Machine-learning estimates, not calculations

compound	functional	remark	work of separation [J/m²]
orthorhombic AuSn4 (001) on a GaSe (0001) (P63/mmc) substrate	ML-predicted r²SCAN+rVV10	this method failed a lab check: work of separation	0.3
Sb (0001) in contact with CaF2 (110)	ML-predicted r²SCAN+rVV10	this method failed a lab check: a work of adhesion's change between two substrates	0.26
tetragonal HfO2 (100) on an orthorhombic ZnSiN2 (010) substrate	ML-predicted r²SCAN+rVV10	-	1.81
Pm-3m HfIr3(100) on Fm-3m Cu(111)	ML-predicted r²SCAN+rVV10	-	4.19
antifluorite K2Te (111) on a tetragonal CuAlSe2 (103) substrate	ML-predicted r²SCAN+rVV10	-	0.34
trigonal SnS2 (0001) on a cubic Xe (110) substrate	ML-predicted r²SCAN+rVV10	-	0.12
cubic YPt3 (100) on a tetragonal Sn (110) substrate	ML-predicted r²SCAN+rVV10	-	3.44
B2 ErMg (110) on a tetragonal TiAl (001) substrate	ML-predicted r²SCAN+rVV10	-	2.96
rutile RuO2 (100) on a rhombohedral La2GeI2 (0001) substrate	ML-predicted r²SCAN+rVV10	this method failed a lab check: work of separation	0.28
AlB2-type YSi2 (10-10) on an orthorhombic Cu3Sn (021) substrate	ML-predicted r²SCAN+rVV10	-	1.97
β′-TaRu (110) on an orthorhombic BaZnOS (001) substrate	ML-predicted r²SCAN+rVV10	this method failed a lab check: work of separation	1.5
hexagonal MnAs (10-10) on a monoclinic InGa3N4 (010) [wurtzite (11-20)] substrate	ML-predicted r²SCAN+rVV10	this method failed a lab check: work of separation	1.48
wurtz-stannite AgCd2GaS4 (100) on a tetragonal ZnGeAs2 (110) substrate	ML-predicted r²SCAN+rVV10	-	0.65
Pnma ZrPtGe(100) on P-3m1 Sm2O2S(01-11)	ML-predicted r²SCAN+rVV10	this method failed a lab check: work of separation	2.14
hexagonal Be (0001) on a D03 LaMg3 (100) substrate	ML-predicted r²SCAN+rVV10	-	2.26
CrB-type NiB (110) on a trigonal Er2O2Se (01-11) substrate	ML-predicted r²SCAN+rVV10	this method failed a lab check: work of separation	1.29